Estimates, from a fitted model

# ML-estimated lattice parameter a [Å]; ML-estimated energy of formation [eV/atom]; ML-estimated shear modulus [GPa]
tetragonal NbCaFeAs2 (I4/mmm) 4.026 -0.73 38
Rb2KYF6 (Fm-3m) 8.90 -3.56 16
tetragonal Rh2SO6 (P4_2/mnm) 5.024 -1.15 56
rhombohedral ScAu3Al7 (R-3c) 7.75 -0.49 56
cubic Ca3BiO (Pm-3m) 4.782 -1.83 40
hexagonal Sr3GdB3O9 (P6_3cm) 9.76 -3.26 45
YAgAs2 (P4/nmm) 3.985 -0.82 41
tetragonal Li0.735Ga0.71Sn0.2707Si0.0142S2 (I-42d) 6.231 -1.04 20
hexagonal RuIrAs (P-62m) 6.42 -0.24 90
hexagonal Nd0.3Gd2.7Mg0.5SiS7 (P6_3) 10.32 -1.91 32
Mo4MnGe3 (I4/mcm) 8.87 -0.21 100
tetragonal NbTiGe (I4/mmm) 3.837 -0.61 80
cubic PrInNi2 (Fm-3m) 5.981 -0.39 32
rhombohedral BaCeN2 (R-3m) 4.096 -1.36 44
As0.82AgS2Sb0.18 (Fm-3m) 7.65 -0.18 12
cubic Cr0.7Fe0.3 (Im-3m) 4.208 0.06 100
rhombohedral ClPd(NO2)3 (R3) 9.56 -0.25 7.9
rhombohedral Ca3HoB3O9 (R-3) 10.85 -3.28 46
tetragonal LiAlZn2Se4 (I-42m) 5.703 -1.06 24
YCu1.4Mn0.6Bi2Se2O4 (I4/mmm) 3.933 -1.61 36
cubic TaSn3 (Pm-3m) 4.804 -0.09 39
YbGa3Ru (Pm-3m) 5.807 -0.59 50
CdP2F12 (I-42d) 8.15 -2.70 10
cubic Cs2Pb0.97Te0.03Cl6 (Fm-3m) 10.52 -1.58 5.3